These calculated values have been blurred a little, so none is exact

formula & space group & case & method & remark & result \\
\hline
niobium metal (Nb) & - & carbon diffusing interstitially & approximate r2SCAN & - & migration barrier (in all three dimensions) 1.68 eV \\
monoclinic ZrO2 & P21/c & Ca on Zr's site next to interstitial F & approximate HSE06 & Ca_Zr–F_i can rearrange into a lower defect; F_i can rearrange into a lower defect & binding energy (positive if they attract) (Ca_Zr(-2) + F_i(-1) → Ca_Zr–F_i(-3)) -0.5 eV \\
4H-silicon carbide & - & tantalum diffusing interstitially, neutral, unpaired electrons: 1 & approximate HSE06 & - & migration barrier (within the (0 0 1) plane) 1.59 eV \\
cubic Sc2O3 & Ia-3 & Zr on Sc's site next to a vacancy of O & approximate HSE06 & - & transition level above valence band (+1/0) 5.02 eV \\
magnesia (MgO) & - & N$_{\mathrm{O}}$-H$_{\mathrm{i}}$ & approximate HSE06 & N_O–H_i(+4) may not be converged & transition level above valence band (+4/+1) 0.05 eV \\
molybdenite (molybdenum(IV) sulfide) & P6$_{3}$/mmc & F$_{\mathrm{S}}$-N$_{\mathrm{S}}$ & approximate HSE06 & - & binding energy (positive if they attract) (F_S(0) + N_S(-1) → F_S–N_S(-1)) 0.59 eV \\
hcp titanium & - & vacancy-mediated platinum diffusion on the titanium sublattice & approximate r2SCAN & - & migration barrier (within the (0 0 1) plane) 1.06 eV \\
α-Al2O3 & R-3c & C on Al's site next to Mg on Al's site & approximate HSE06 & - & binding energy (positive if they attract) (between neutral defects) 5.17 eV \\
ordered Hf$_{0.5}$Zr$_{0.5}$O$_{2}$ & Pc & C$_{\mathrm{O}}$-N$_{\mathrm{O}}$, alloy with ordered site occupancy & approximate HSE06 & a level of C_O–N_O may be missing & transition level above valence band (0/-1) 4.01 eV \\
zinc(II) oxide (ZnO) & - & In$_{\mathrm{Zn}}$-S$_{\mathrm{O}}$ & approximate HSE06 & - & binding energy (positive if they attract) (between neutral defects) -0.54 eV \\
hafnium dioxide (HfO$_{2}$) & Pca2$_{1}$ & Al$_{\mathrm{Hf}}$-V$_{\mathrm{O}}$ & approximate HSE06 & - & transition level above valence band (+2/+1) 1 eV \\
β-gallia & C2/m & Ca$_{\mathrm{Ga}}$-N$_{\mathrm{O}}$ & approximate HSE06 & - & binding energy (positive if they attract) (Ca_Ga(-1) + N_O(+4) → Ca_Ga–N_O(+3)) 1.61 eV \\
CaF2 & Fm-3m & La on Ca's site next to Y on Ca's site & approximate HSE06 & the host may rearrange around La_Ca–Y_Ca(-1); the host may rearrange around Y_Ca(-1) & binding energy (positive if they attract) (La_Ca(0) + Y_Ca(-1) → La_Ca–Y_Ca(-1)) 1.32 eV \\
zinc-blende boron nitride & - & C$_{\mathrm{N}}$-Mg$_{\mathrm{B}}$ & approximate HSE06 & - & transition level above valence band (0/-1) 1.51 eV \\
silicon (Si) & - & B$_{\mathrm{Si}}$-Li$_{\mathrm{i}}$ & approximate HSE06 & - & binding energy (positive if they attract) (B_Si(-1) + Li_i(+1) → B_Si–Li_i(0)) 0.44 eV \\
ruthenium metal (Ru) & - & vacancy-mediated zirconium diffusion on the ruthenium sublattice & approximate r2SCAN & - & migration barrier (in all three dimensions) 2.39 eV \\
C54 titanium disilicide & - & vacancy-mediated ruthenium diffusion on the titanium sublattice & approximate r2SCAN & - & migration barrier (along [0 1 1]) 4.42 eV \\
gallium(III) arsenide (GaAs) & - & Si$_{\mathrm{As}}$-Sn$_{\mathrm{Ga}}$ & approximate HSE06 & - & binding energy (positive if they attract) (Si_As(-1) + Sn_Ga(+1) → Si_As–Sn_Ga(0)) 0.64 eV \\
gallium(III) nitride (GaN) & - & Mn$_{\mathrm{Ga}}$-P$_{\mathrm{N}}$ & approximate HSE06 & - & binding energy (positive if they attract) (Fermi level at the conduction band's bottom) 0.08 eV \\
tetragonal strontium titanium oxide & I4/mcm & La$_{\mathrm{Sr}}$-Na$_{\mathrm{Sr}}$ & approximate HSE06 & sensitive to the host's soft mode; the perfect host can distort, which the reference lacks & binding energy (positive if they attract) (between neutral defects) 3.26 eV \\
wurtzite AlN & P63mc & B on Al's site next to C on N's site & approximate HSE06 & B_Al–C_N(+3) has rearranged away from the named sites & binding energy (positive if they attract) (B_Al(+1) + C_N(+1) + h⁺ → B_Al–C_N(+3)) 2.94 eV \\
α-quartz germanium oxide & - & manganese diffusing interstitially, +2 charge state, unpaired electrons: 5 & approximate r2SCAN & - & migration barrier (along [0 0 1]) 0.39 eV \\
zinc(II) selenide (ZnSe) & - & V$_{\mathrm{Se}}$-V$_{\mathrm{Zn}}$ & approximate HSE06 & the host may rearrange around v_Se–v_Zn(+2) & transition level above valence band (+2/+1) -0.22 eV \\
hafnon (hafnium orthosilicate) & - & B$_{\mathrm{Si}}$-La$_{\mathrm{Hf}}$ & approximate HSE06 & the host may rearrange around B_Si–La_Hf(+1) & binding energy (positive if they attract) (B_Si(+1) + La_Hf(0) → B_Si–La_Hf(+1)) 1.83 eV \\